# Output of a DFT surrogate for materials that may not exist

## Pt3Sn(111) on TaN(11−20) (ε-TaN structure)
ML-r²SCAN+rVV10 results
remark: this method failed a lab check
work of separation (WoS): 1.9 J/m²